Estimates, from a fitted model

For each compound: ML-estimated thermal conductivity [W/m·K]; ML-estimated atomic volume [Å³ per atom]
WS1.69Se0.31 | 53 18.24
MgSiN2Yb0.019Tb0.001O0.03 | 18.7 10.75
RbAgS | 0.81 27.3
AlN1.017B0.0127Si0.0022 | 51 10.32
Ti0.06Zr0.94Al3 [I4/mmm] | 43.7 17.22
CsY3Te2P6O26 | 2.71 14.30
TmBSe3 [Pna21] | 1.62 22.2
Al0.7B0.3N | 19.9 9.33
Si3Ge4C | 22.0 18.44
YbZn2Bi2 [P-3m1] | 1.92 27.3
ZnSe0.9Te0.1 | 6.3 23.2
Zr3Ni3N4 [I-43d] | 8.6 10.95
Al2PbS5 | 1.47 22.9
Sr2Ga4Cu3Si3O17 | 2.75 12.47
Pt0.9Ni0.1 | 53 14.68
BeGeAs2 | 37.1 19.59